Estimated by a model fitted to DFT

## Pm-3m ZrRh3(110) with an I4/m Ti5Se4(100) overlayer
ML-predicted r2SCAN+rVV10 results
work of separation: 2.6 J/m²

## P-31m Ta2N(11-2-1) with a Pmmn Cu3Sn(100) overlayer
ML-predicted r2SCAN+rVV10 results
work of separation: 2.8 J/m²

## P4/nmm SnO(001) with a Fm-3m Cu(100) overlayer
ML-predicted r2SCAN+rVV10 results
remark: this method failed a lab check: work of separation
work of separation: 1.3 J/m²

## polar orthorhombic hafnia-structured HfO2(100) covered by Al(001)
ML-predicted r2SCAN+rVV10 results
remark: this method failed a lab check: a work of adhesion's change between two substrates
work of separation: 1.1 J/m²

## I4/mcm Cr5B3(112) with a P6_3/mmc La(0001) overlayer
ML-predicted r2SCAN+rVV10 results
work of separation: 3.5 J/m²

## Im-3m Li(111) on Im-3m Ta(100)
ML-predicted r2SCAN+rVV10 results
work of separation: 2 J/m²

## P63/mmc ScTe(10-10) on Pnma BaH2(001)
ML-predicted r2SCAN+rVV10 results
remark: this method failed a lab check: work of separation
work of separation: 0.6 J/m²

## Fm-3m ThP(100) with a P6_3/mmc CrSb(0001) overlayer
ML-predicted r2SCAN+rVV10 results
work of separation: 1.7 J/m²

## ReO3(110) covered by Ag(001)
ML-predicted r2SCAN+rVV10 results
remark: this method has passed no lab check, and failed one on pairs that react
work of separation: 0.8 J/m²

## Fm-3m HfO2(111) with a Cmc2_1 Al4CO4(110) overlayer
ML-predicted r2SCAN+rVV10 results
work of separation: 1.3 J/m²

## Pm-3m FeNi3(111) with a P6/mmm TaB2(10-11) overlayer
ML-predicted r2SCAN+rVV10 results
work of separation: 4.4 J/m²

## Fm-3m Al(111) with a Pm-3m LaSn3(110) overlayer
ML-predicted r2SCAN+rVV10 results
work of separation: 1.2 J/m²